Properties predicted by machine learning for possibly hypothetical materials (not calculations).

ML-r²SCAN+rVV10 run on B-terminated TaB2(0001) (aluminium diboride type) with a Zn(0001) overlayer (remark: this method failed a lab check) finished: separation work = 1.53 J m-2
ML-r²SCAN run on amorphous SiO2/HfO2 with an oxide layer of Ag, at 10.9×10¹⁴ cations/cm² (remark: a learned potential made the glass; this method failed a lab check; the HfO2 is largely crystalline) finished: gate threshold voltage shift = -0.945 V